Estimated by a model fitted to DFT

{"compound": "wurtzite GaN", "space_group": "P63mc", "system": "nearest-neighbor pair of P at a N site and an As atom occupying a Ga site", "method": "surrogate HSE06", "binding energy (positive if they attract) (As_Ga(0) + P_N(0) → As_Ga–P_N(0)) [eV]": 0.76}
{"compound": "bixbyite Y2O3", "system": "As(O) diffusing via V(O) in the -1 charge state", "method": "estimated r2SCAN", "migration barrier [eV]": 3.01}